# Predictions of a model fitted to DFT for real and hypothetical materials

- orthorhombic Ag2CrO4: ML-r²SCAN atomisation energy per atom including spin-orbit effects 4.1 eV per atom
- Na2AgAu3Sb4 (P1): ML-r2SCAN+rVV10 atomisation energy per atom including spin-orbit effects 3.0 eV per atom
- monoclinic Ba4CaZn4Pt7 (P21/m): ML-r²SCAN atomisation energy per atom including spin-orbit effects 4.0 eV per atom
- Sr3P6Pd14Ru6Pt7 (C2/m): ML-r²SCAN atomisation energy per atom including spin-orbit effects 4.8 eV per atom
- trigonal CoRhSb2 (P-3m1): ML-r²SCAN atomisation energy per atom including spin-orbit effects 4.0 eV per atom
- Ag2FSeS2 (Cmc21): ML-r2SCAN+rVV10 atomisation energy per atom including spin-orbit effects 3.0 eV per atom
- PdAuSn4 (P4/mmm): ML-r²SCAN atomisation energy per atom including spin-orbit effects 3.5 eV per atom
- monoclinic Sr3CaSi8Pd3Pt4Rh (Cm): ML-r²SCAN atomisation energy per atom including spin-orbit effects 5.0 eV per atom
- tetragonal Os8Sn (I4/mmm): ML-r²SCAN atomisation energy per atom including spin-orbit effects 6.7 eV per atom
- hexagonal CaNi6Ti2Sn4 (P6/mmm): ML-r²SCAN atomisation energy per atom including spin-orbit effects 4.3 eV per atom
- tetragonal BaNiZn6 (P4/mmm): ML-r²SCAN atomisation energy per atom including spin-orbit effects 2.1 eV per atom
- tetragonal SrPdAgSn2 (I-4m2): ML-r²SCAN atomisation energy per atom including spin-orbit effects 3.5 eV per atom